Calculated results with some random noise added

## HfO2 [Pca21], Br migration by the interstitial mechanism, polar orthorhombic, charge +1
approximate HSE06 results
migration barrier (along [1 0 0]): 1.35 eV